# Estimates from a network trained on simulations for possibly hypothetical materials

Within an ML model of a learned potential, Al0.56Si0.44O1.522N0.132 glass is found to have a density ρ of 2.64 g/cm^3.
the Cr-Zn compound CrZn5 (space group Cmmm) was studied in ML-r²SCAN, quasi-harmonic to first order, where its αV/3 at room temperature (r2SCAN) equals 21.7 10⁻⁶/K.
Within ML-r²SCAN, TaSi2B2C (space group I4/mmm) is found to have a plasma frequency of 5.69 eV.
Within ML-r²SCAN, the Ag-Zn-Sn compound Ag6Zn2Sn (space group P-62m) is found to have a rigidity modulus of 23.4 GPa.
Within ML-r²SCAN with hybrid band edges, amorphous GdYO3 on GaN (remark: a learned potential made the glass; this method failed a lab check) is found to have an electron tunneling barrier of 1.36 eV.
Sc24Br7ClO32 (space group P-1) was studied in ML-r²SCAN, where its rigidity modulus equals 33.8 GPa.
amorphous B62Sb25P13 oxide was studied in ML-r²SCAN (remark: a learned potential made the glass), where its εs equals 6.73.
the ZrGe2(010)/Ca2SnO4(111) interface was studied in ML-r²SCAN+rVV10 with HSE06 band edges (remark: this method failed a lab check), where its n-type barrier height equals 0.68 eV.